Neural-network predictions for materials that may not exist (not first-principles results):

Task: estimate the ML-r²SCAN+rVV10 with HSE06 band edges result for anti-PbCl2-type Cs₂S(100) grown on tetragonal ZnSnAs₂(100).
Answer: valence offset (film less substrate) -0.83 eV